Machine-learning estimates, not calculations

Q: What does ML-estimated r2SCAN+rVV10 give for VB$_{2}$(10$\bar{1}$1) (P6/mmm) deposited on Au(111) (Fm$\bar{3}$m)?
A: The work of separation per unit area is 2.25 J/m2.

Q: What does ML-estimated r2SCAN+rVV10 give for Cmcm HfGe2(001) on P-3m1 Ag2F(10-10)?
A: The work of separation per unit area is 1.86 J/m2.

Q: What does ML-estimated r2SCAN+rVV10 give for Sr(111)/NiSi(011) (remark: this method has passed no lab check, and failed one on pairs that react)?
A: The interface separation energy is 2.23 J/m2.

Task: estimate the ML-estimated r2SCAN+rVV10 result for Cu$_{6}$Sn$_{5}$(110) (C2/c) deposited on Ru$_{5}$Si$_{3}$(010) (Pbam).
Answer: work of separation per unit area 3.26 J/m2

Task: estimate the ML-estimated r2SCAN+rVV10 result for Sr$_{3}$As$_{4}$(110) (Fdd2) deposited on CuCrO$_{2}$(1$\bar{1}$02) (R$\bar{3}$m).
Answer: work of separation per unit area 1.01 J/m2

Q: What does ML-estimated r2SCAN+rVV10 give for CoPt(101) (P4/mmm) deposited on NdS(100) (Fm$\bar{3}$m)?
A: The work of separation per unit area is 2.08 J/m2.

Q: What does ML-estimated r2SCAN+rVV10 give for NbO(100) (Pm$\bar{3}$m) deposited on Sr$_{2}$NI(0001) (R$\bar{3}$m) (remark: this method failed a lab check: work of separation)?
A: The work of separation per unit area is 0.39 J/m2.

Q: What does ML-estimated r2SCAN+rVV10 give for Co(0001) (P6$_{3}$/mmc) deposited on InN(0001)A (P6$_{3}$mc) (remark: this method failed a lab check: work of separation)?
A: The work of separation per unit area is 2.9 J/m2.

Task: estimate the ML-estimated r2SCAN+rVV10 result for Cmcm ZrSi2(010) on Pm-3m TiRe(110).
Answer: work of separation per unit area 5.21 J/m2

Task: estimate the ML-estimated r2SCAN+rVV10 result for P63/mmc Nb4AlC3(0001) on Fm-3m Rb2Se(110) (remark: this method failed a lab check: work of separation).
Answer: work of separation per unit area 1.03 J/m2

Task: estimate the ML-estimated r2SCAN+rVV10 result for P4/mmm K2PtCl4(111) on P63mc GaN(10-10).
Answer: work of separation per unit area 0.46 J/m2

Task: estimate the ML-estimated r2SCAN+rVV10 result for WN(0001) (P$\bar{6}$m2) deposited on TeO$_{2}$(110) (P4$_{1}$2$_{1}$2) (remark: this method failed a lab check: work of separation).
Answer: work of separation per unit area 3.59 J/m2